Estimated by a model fitted to DFT

α-Al2O3 (space group R-3c), one Be atom in an interstitial position directly beside Ca at a site normally held by Al / surrogate HSE06 / binding energy of the neutral pair: 5 eV
diamond cubic Si (space group Fd-3m), single F interstitial in the first coordination shell of the H interstitial / surrogate HSE06 / binding energy for E_F pinned at mid-gap: 1.12 eV
4H-SiC (space group P63mc), zinc in place of one carbon atom beside platinum substituting for silicon / estimated HSE06 / binding energy of the +2 complex: 1.74 eV
zinc-blende GaP, In on Ga's site next to interstitial Co / ML-predicted HSE06 / neutral binding energy: 0.08 eV
bixbyite In2O3 (space group Ia-3), complex of a Hf_In substitution and a S_O substitution / estimated HSE06 / binding energy (positive if they attract) (between neutral defects): -0.27 eV
rhombohedral perovskite LaAlO3, La monovacancy immediately neighbouring substitutional Cu on the Al site / ML-estimated HSE06 / complex binding energy for total charge 0: 0.84 eV
crystalline InGaZnO4, with Ga and Zn ordered in rows, Li at a Zn site paired with substitutional Lu on the In sublattice / ML-HSE06 / pair binding energy for a Fermi level at the conduction band's bottom: 0.05 eV
zinc-blende SiGe, La-on-Ge substitution and Sb on the Ge sublattice side by side, an ordered alloy / ML-estimated HSE06 / binding energy (positive if they attract) (La_Ge(0) + Sb_Ge(+1) → La_Ge–Sb_Ge(+1)): 0.15 eV
2H-MoS2 (space group P63/mmc), Al-on-Mo substitution as a nearest neighbour of the Ti-on-Mo substitution / ML-HSE06 / binding energy of the -1 complex: 0.2 eV
In0.5Ga0.5As, with In and Ga in alternate (001) planes (the real alloy is mostly random), Si on In's site next to interstitial O / ML-HSE06 / neutral complex dissociation energy: 0.48 eV
monoclinic ZrO2, C_O-Mn_Zr pair / ML-HSE06 / energy released by the reaction C_O(+6) + Mn_Zr(0) → C_O–Mn_Zr(+6): 0.66 eV
HfSiO4 (space group I41/amd), Al on Si's site next to Be on Si's site / ML-estimated HSE06 / binding energy (positive if they attract) (Fermi level at mid-gap): -0.69 eV
zinc-blende GaSb (space group F-43m), Mn interstitial with substitutional Zn on the Ga site as its nearest neighbour / ML-estimated HSE06 / stabilization energy of the pair in Zn_Ga(-1) + Mn_i(0) → Zn_Ga–Mn_i(-1): 0.18 eV
Hf0.5Zr0.5O2 in hafnia's polar orthorhombic form, with Hf and Zr in alternate (001) planes, Ti-on-Hf substitution as a nearest neighbour of the Ta_Hf substitutional defect / ML-predicted HSE06 / energy lowering upon pairing, Ta_Hf(+1) + Ti_Hf(0) → Ta_Hf–Ti_Hf(+1): 0.14 eV
β-Ga2O3 (space group C2/m), Y on Ga's site next to interstitial Be / estimated HSE06 / pair binding energy at total charge +2: 0.09 eV
zinc-blende GaAs (space group F-43m), interstitial H next to interstitial H / estimated HSE06 / fixed-charge binding energy for H_i(-1) + H_i(+1) → H_i–H_i(0): 1.89 eV
beta-Si3N4 (space group P63/m), Al substituting for Si paired with an O_i interstitial / surrogate HSE06 / binding energy at E_F = the valence band's top: 0.81 eV
anatase (TiO2), H_i defect as a nearest neighbour of one Ca atom in place of a host Ti atom / estimated HSE06 / binding energy of the -1 complex: 0.24 eV
wurtzite AlN, Li on the Al sublattice directly beside substitutional Ni on the Al site / ML-estimated HSE06 / binding energy (positive if they attract) (between neutral defects): 0.53 eV
ZnTe (space group F-43m), 1NN complex of substitutional Al on the Zn site with F on the Te sublattice / estimated HSE06 / pair binding energy (Al_Zn(+1) + F_Te(-1) → Al_Zn–F_Te(0)): 0.82 eV
quartz (SiO2) (space group P3221), S_O-Te_O pair / ML-HSE06 / binding energy at E_F = the valence band's top: 0.41 eV
quartz-type GeO2, one W atom in place of a host Ge atom directly beside one F atom in an interstitial position / ML-estimated HSE06 / reaction energy gain for W_Ge(+2) + F_i(0) → W_Ge–F_i(+2): 0.34 eV
tungstenite (WS2) (space group P63/mmc), Si-on-W substitution immediately neighbouring a single F atom replacing S / ML-estimated HSE06 / defect-pair binding energy for F_S(+1) + Si_W(-1) → F_S–Si_W(0): 1.28 eV
Ge-I, S_Ge-Zn_Ge pair / surrogate HSE06 / binding energy (positive if they attract) (Fermi level at the valence band's top): 1.73 eV
wurtzite ZnO, Fe on the Zn sublattice immediately neighbouring substitutional Si on the Zn site / ML-predicted HSE06 / binding energy evaluated at the valence band's top: -0.99 eV
rutile SnO2 (space group P42/mnm), complex of In substituting for Sn and Lu in place of one Sn atom / ML-estimated HSE06 / pair binding energy (In_Sn(+1) + Lu_Sn(0) → In_Sn–Lu_Sn(+1)): 0.75 eV
cubic ZnS, Ag at a site normally held by Zn and an interstitial O atom on neighbouring sites / ML-predicted HSE06 / energy lowering upon pairing, Ag_Zn(0) + O_i(+1) → Ag_Zn–O_i(+1): 0.47 eV
C (space group Fd-3m), C vacancy beside an I_C substitution / ML-predicted HSE06 / fixed-charge binding energy (q = -1): 10.66 eV
zinc-blende InP, Ag_In-C_i pair / ML-estimated HSE06 / binding energy (positive if they attract) (Ag_In(-1) + C_i(+1) → Ag_In–C_i(0)): 1.85 eV
bixbyite Sc2O3, single F interstitial and interstitial Ni side by side / ML-predicted HSE06 / binding energy (positive if they attract) (F_i(0) + Ni_i(+2) → F_i–Ni_i(+2)): 0.71 eV
α-SnO (space group P4/nmm), Ge substituting for Sn paired with Na at a Sn site / ML-HSE06 / neutral binding energy: 0.08 eV
zinc-blende CdTe (space group F-43m), fluorine atom occupying a tellurium site paired with an iron atom occupying a cadmium site / estimated HSE06 / neutral complex dissociation energy: 0.27 eV